Estimates for ideal, clean interfaces

film of TiSi2(010) (Fddd) on PtCoO2(11-20) (R-3m); surrogate r²SCAN+rVV10; work of separation: 3.15 J/m²
I4/mmm MoSi2(101) on P4/mmm TiAl(101); surrogate r²SCAN+rVV10; work of separation: 3.4 J/m²
film of ZrSi2(010) (Cmcm) on Cs2PbCl6(100) (Fm-3m); surrogate r²SCAN+rVV10 (remark: this method failed a lab check: work of separation); work of separation: 0.63 J/m²
R-3 SbI3(01-12) on Fm-3m RbI(110); surrogate r²SCAN+rVV10; work of separation: 0.23 J/m²
film of MgPd(111) (Pm-3m) on Ta2N(0001) (P-31m); surrogate r²SCAN+rVV10; work of separation: 3.63 J/m²
film of NdNbO4(010) (C2/c) on Ba2ZnN2(101) (I4/mmm); surrogate r²SCAN+rVV10; work of separation: 0.63 J/m²
film of SrCaSn(001) (Pnma) on CaS(100) (Fm-3m); surrogate r²SCAN+rVV10; work of separation: 0.59 J/m²
Pnma CaSnO3(100) on P-4m2 InGaSb2(100) [zincblende (110)]; surrogate r²SCAN+rVV10; work of separation: 0.81 J/m²
film of NiSb2(010) (Pnnm) on CaWO4(001) (I41/a); surrogate r²SCAN+rVV10 (remark: this method failed a lab check: work of separation); work of separation: 0.32 J/m²
film of Co2FeAl(110) (Fm-3m) on PrOCl(001) (P4/nmm); surrogate r²SCAN+rVV10 (remark: this method failed a lab check: work of separation); work of separation: 0.47 J/m²
film of ThS2(001) (Pnma) on GeS(100) (Pnma); surrogate r²SCAN+rVV10; work of separation: 0.44 J/m²
film of YF3(010) (Pnma) on MgSc2S4(110) (Fd-3m); surrogate r²SCAN+rVV10; work of separation: 0.5 J/m²